ML estimates (not first-principles results):

According to ML-r2SCAN+U, TiTcGaO₆ (Pmmm) (for T = 300 K) has an isotopically pure κph of 6.6 W/mK.
At the ML-r2SCAN+rVV10 with HSE06 band edges level, Fm-3m NaF(100) on P-3m1 HfSe2(0001) shows a VBO (NaF relative to HfSe₂) of -2.62 eV.
At the ML-r2SCAN with HSE06 band edges level, an Al-on-Ti substitution in Ti₂Sr₃O₇ (I4/mmm) (defect formation energy minimized over growth conditions) (remark: further charges may be stable) shows a formation energy (EF = Eg/2) of -0.16 eV.
At the ML-r²SCAN level, MoMgSi₄ (P6/mmm) shows a formation energy from the elements of -0.03 eV per atom.
At the ML-r²SCAN level, a (0 0 1) slab of Al₄UC₄ (I4/m) shows a work function Φ of 3.59 eV.
At the ML-HSE06 level, a (0 1 0) slab of Ba₇H₆Br₂Cl₆ (Cm) (from the bulk band edges) shows an ionization potential (IP) of 5.68 eV.
At the ML-r²SCAN level, IrCu₃Zn₂Ta₅ (C2) shows a Drude plasma frequency of 3.02 eV.
According to ML-r2SCAN+rVV10, TlReCl6 (R-3) has a Drude plasma frequency of 1.13 eV.